Surrogate-model predictions

GaN, cadmium dopant on a gallium site complexed with interstitial vanadium / ML-estimated HSE / E_bind (Cd_Ga⁻¹ + vanadiumᵢ⁺² ⇌ (Cd_Ga-vanadiumᵢ)⁺¹, isolated defects minus complex): 1.39 eV
AlN, C in interstitial configuration with charge 0, wurtzite / ML-predicted HSE06 / rate-limiting migration barrier: 1.88 eV
rhombohedral LaAlO3, Li_Al-Zn_Al complex / ML-HSE06 / binding energy for E_F pinned at mid-gap: -0.32 eV
hexagonal La2O3 in P-3m1, Al_La-As_O pair / ML-predicted HSE06 (remark: shallow levels aren't counted) / transition level above valence band (+5/+3): 1.89 eV
4H-SiC, Ge_Si substitutional defect as a nearest neighbour of Sc occupying one C site / ML-HSE06 / binding energy (attraction positive) for Ge_Si(0) + Sc_C(+1) → Ge_Si–Sc_C(+1): 0.29 eV
germanium, Zr substituting for Ge beside Zn replacing a Ge atom / ML-estimated HSE06 / binding energy, neutral complex from neutral partners: 0.41 eV
zinc-blende AlAs, 1NN complex of the Cr interstitial with Cd on the Al sublattice / ML-estimated HSE06 / complex binding energy, Cd_Al(-1) + Cr_i(+1) → Cd_Al–Cr_i(0): 0.59 eV
hexagonal GeO2, Ba_Ge-Zr_Ge complex / estimated HSE06 (remark: shallow levels aren't counted) / +1/0 transition level relative to the CBM (downward): 4.36 eV
bixbyite In2O3 in Ia-3, complex of Ba at an In site and a Sr atom occupying an In site / estimated HSE06 / association energy for Ba_In(0) + Sr_In(-1) → Ba_In–Sr_In(-1): 0.32 eV
zinc-blende ZnTe, Al substituting for Zn next to Si in place of one Zn atom / ML-estimated HSE06 / binding energy (positive if they attract) (Al_Zn(+1) + Si_Zn(+2) → Al_Zn–Si_Zn(+3)): -0.48 eV
monoclinic HfO2 in P21/c, F-on-O substitution immediately neighbouring P on the Hf sublattice / estimated HSE06 / complex binding energy for total charge +2: 0.23 eV
β-Si3N4, Te_N substitutional defect adjacent to the Fe interstitial / ML-HSE06 / pair binding energy at total charge -2: 0.99 eV
α-quartz SiO2, one Cu atom in an interstitial position as a nearest neighbour of As occupying one Si site / ML-estimated HSE06 / fixed-charge binding energy for As_Si(+1) + Cu_i(+2) → As_Si–Cu_i(+3): -2.2 eV
MgO, Te_O–V_O pair with charge +2, rock-salt / estimated HSE06 / migration barrier: 3.4 eV
Si, interstitial Lu atom [+3], diamond-cubic / ML-estimated r2SCAN / kinetic barrier to long-range diffusion: 1.79 eV
Hf0.5Zr0.5O2 in hafnia's polar orthorhombic form, with Hf and Zr in alternate (001) planes, Mg in place of one Zr atom next to Ta on the Zr site / ML-predicted HSE06 (remark: shallow levels aren't counted) / location of ε(+1/-1) above the valence band edge: 0.99 eV
zinc-blende GaAs in F-43m, substitutional Sn on the Ga site and As occupying one Ga site on neighbouring sites / ML-HSE06 / binding energy of the pair in charge state +3: -0.58 eV
wurtzite ZnO, niobium replacing a zinc atom beside lutetium replacing a zinc atom / ML-predicted HSE06 / binding energy (positive if they attract) (between neutral defects): -0.2 eV
HfSiO4 in I41/amd, F_O-Mn_i complex / estimated HSE06 (remark: shallow levels aren't counted) / depth of the -1/-2 level below the CBM: 0.91 eV
alpha-Al2O3 in R-3c, As_Al substitution paired with a missing O atom / ML-estimated HSE06 / defect-pair binding energy for As_Al(+2) + v_O(+2) → As_Al–v_O(+4): -1.57 eV
monoclinic ZrO2, interstitial oxygen beside substitutional manganese on the zirconium sublattice / ML-HSE06 / charge-neutral pair binding energy: 0.34 eV
2H-WSe2 in P63/mmc, Zr on W's site next to interstitial vanadium (V, which isn't a vacancy) / ML-predicted HSE / binding energy E$_{b}$ (neutral defects, positive = bound): 3.22 eV
zinc-blende InP in F-43m, Se_P-Cl_i pair / estimated HSE06 / energy gain upon Se_P(+1) + Cl_i(-1) → Se_P–Cl_i(0): 0.48 eV
SiGe, ordered as zinc blende (the real alloy is random), Zn on Si's site next to interstitial N / ML-HSE06 / binding energy in the neutral charge state: 0.97 eV
zinc-blende CdTe in F-43m, nearest-neighbour pair of Y substituting for Cd and F at a site normally held by Te / estimated HSE06 (remark: shallow levels aren't counted) / transition level above valence band (+2/0): 1.05 eV
InGaZnO4 in P2/m, complex of Li replacing a Ga atom and Mg substituting for Zn, an ordered alloy / estimated HSE06 / binding energy for Li_Ga(-1) + Mg_Zn(0) → Li_Ga–Mg_Zn(-1): 0.05 eV
Al, Al-site P with an adjacent Al vacancy, fcc / ML-predicted r2SCAN / migration barrier: 0.9 eV
cassiterite (SnO2), nearest-neighbor pair of an extra, interstitial Mn atom and a vacant Sn site / ML-HSE06 (remark: shallow levels aren't counted) / +2/+1 ionization level above the VBM: 0.87 eV
sphalerite (ZnS), complex of the Cr_i defect and a single Ta atom replacing Zn at nearest-neighbour separation / ML-estimated HSE06 (remark: shallow levels aren't counted) / +1/0 thermodynamic level (from VBM): 2.55 eV
wurtzite BeO in P63mc, Lu on Be's site next to interstitial Li / estimated HSE06 / defect-pair binding energy for Lu_Be(+1) + Li_i(+1) → Lu_Be–Li_i(+2): -0.59 eV
β-Ga2O3, complex of a Na atom occupying a Ga site and substitutional Si on the Ga sublattice / surrogate HSE06 / binding energy of the complex formed via Na_Ga(-2) + Si_Ga(+1) → Na_Ga–Si_Ga(-1): 0.99 eV
cubic Y2O3 in Ia-3, Hf in place of one Y atom paired with interstitial Mn / surrogate HSE06 (remark: shallow levels aren't counted) / E(0/-1) − E_VBM: 5.36 eV